Wherever a method is named below, the value is a machine-learned estimate of what it would give, not a calculation or measurement. Some random noise has been added.

In this work, the interfacial work of separation for MgO (001) covered first with a sheet density of 6.6e14 N atoms per cm² and then with Ba (110) (remark: not checked against measurements) at the estimated DFT-r2SCAN level is 0.21 J m-2.
The relaxed work of separation (impurity left on the energetically preferred surface) for the Pt (111)/IrO<sub>2</sub> (110) interface with a sheet density of 1.3e15 P atoms per cm² (remark: not checked against measurements), according to estimated DFT-r2SCAN, is about 1.9 J m-2.
Estimated DFT-r2SCAN dopant segregation energy for substitutional Ga on the Si site at the Hf<sub>2</sub>La<sub>2</sub>O<sub>7</sub>/Si (001) interface (remark: an idealized interface; a learned potential made the glass): -0.14 eV.
Method: estimated DFT-HSE06; property: binding energy (positive if they attract) (between neutral defects); structure: the Cl–Ca complex (Cl_Ge–Ca_Ge) in diamond-cubic germanium; value: about 2.82 eV.
For an interstitial Ru atom at the boundary between Si (110) and a film of HfZn<sub>2</sub> (relaxed from COD 7221109) (remark: an idealized interface), estimated DFT-r2SCAN gives the dopant segregation energy (best interface site relative to the semiconductor interior, negative if the interface is preferred) as about -3.05 eV.
The value we adopt for the estimated DFT-r2SCAN solute segregation energy (energy with the dopant at its preferred interface site less that with it in the semiconductor) of Sn substituting for Si placed at the LaGe-on-Si (110) interface (remark: an idealized interface) is -0.9 eV.
Here the work of separation (relaxed separated slabs minus the joined interface, per unit area, with the impurity on its preferred side) for the Sn (100)/Mo-terminated Mo<sub>2</sub>B (001) stack with 8.2e14 atoms/cm² of Mn between the layers (remark: not checked against measurements) is given by estimated DFT-r2SCAN as 2.84 J m-2.
If you need the best-site segregation energy (interface minus semiconductor interior) for Mg occupying one Ge site where Ni<sub>2</sub>P (relaxed from COD 1537576) meets Ge (111) (remark: an idealized interface), estimated DFT-r2SCAN gives -2.2 eV.
Within the estimated DFT-r2SCAN approximation, the best-site segregation energy for the Na interstitial in the interfacial region of Zr<sub>0.9</sub>Al<sub>0.1</sub>O<sub>1.95</sub>/Si (001) (remark: an idealized interface; a learned potential made the glass) takes the value -3.2 eV.
For a complex of vanadium substituting for Ge and Na substituting for Ge in zinc-blende Si0.5Ge0.5 (F-43m, #216, long-range-ordered alloy), the estimated DFT-HSE06 binding energy of the complex (positive means attraction) for neutral pair from neutral constituents is 1.3 eV.
The estimated r2SCAN+rVV10 value of the relaxed work of adhesion for the W (110)/ThO<sub>2</sub> (111) interface with H at a coverage of 0.20 ML (remark: this method failed a lab check: a work of adhesion's change between two substrates) is 1.30 J m-2.
Estimated binding energy (positive if they attract) (between neutral defects) for a pair made of As on the Si site and Sn on the Ge site (AsSi–SnGe) in zinc-blende Si0.5Ge0.5 (alloy with ordered site occupancy) (estimated DFT-HSE06): 0.40 eV.
For reference, the estimated DFT-r2SCAN bulk-to-interface transfer energy (dopant energy at the best interface site minus that in the semiconductor) for Bi occupying one Ge site at the plane of contact between W and Ge (001) (remark: an idealized interface) is -1.3 eV.
The estimated DFT-HSE06 number for the binding energy (positive if they attract) (between neutral defects) of the C_N-F_i associate in wurtzite GaN (P63mc) is 1.2 eV.
Note that the estimated DFT-r2SCAN bulk-to-interface transfer energy (dopant energy at the best interface site minus that in the semiconductor) for Sn on the Ge sublattice placed at the Y<sub>5</sub>Ge<sub>3</sub> (Mn5Si3 type)-on-Ge (111) interface (remark: an idealized interface) is -0.34 eV.
As for interstitial Ni at an interface site in the Mo<sub>3</sub>Ge/Ge (110) stack (remark: an idealized interface), the dopant segregation energy with estimated DFT-r2SCAN comes out at -1.8 eV.
When a single Ga atom replacing Si at the plane of contact between NiGe and Si (001) (remark: an idealized interface) is treated with estimated DFT-r2SCAN, the segregation energy per dopant atom is -1.2 eV.
